Approximate values from a learned model for known or invented materials (not first-principles results):

When amorphous 53.3Ta2O5–36.1BaO–10.7Al2O3 (mol%) is calculated with ML-r2SCAN with HSE06's shift (remark: a learned potential made the glass; this method failed a lab check), the predicted Tauc gap is 4.90 eV.
We ran ML-r2SCAN with HSE06's shift on amorphous Ge75Se17Bi8 oxide (remark: a learned potential made the glass; this method failed a lab check) and found that its predicted Tauc gap is 4.70 eV.
We ran ML-r2SCAN with HSE06's shift on amorphous 68Al2O3–17Y2O3–8Nb2O5–7B2O3 (mol%) (remark: a learned potential made the glass; this method failed a lab check) and found that its predicted Tauc gap is 4.65 eV.
When amorphous Si0.63Sr0.24B0.13O0.281N0.942 is calculated with ML-r2SCAN with HSE06's shift (remark: a learned potential made the glass; this method failed a lab check), the predicted Tauc gap is 4.35 eV.
When amorphous Si67B24Pb9 oxynitride with 59% N is calculated with ML-r2SCAN with HSE06's shift (remark: a learned potential made the glass; this method failed a lab check), the predicted Tauc gap is 4.19 eV.
We ran ML-r2SCAN with HSE06's shift on amorphous 69.3SnO2–13.6Nb2O5–17MgO (mol%) (remark: a learned potential made the glass; this method failed a lab check) and found that its predicted Tauc gap is 3.50 eV.
When amorphous 68.6TiO2–18.3Nb2O5–13TeO2 (mol%) is calculated with ML-r2SCAN with HSE06's shift (remark: a learned potential made the glass; this method failed a lab check), the predicted Tauc gap is 3.89 eV.
We ran ML-r2SCAN with HSE06's shift on amorphous 33.3In2O3–58.2SnO2–8.5Al2O3 (mol%) (remark: a learned potential made the glass; this method failed a lab check) and found that its predicted Tauc gap is 2.31 eV.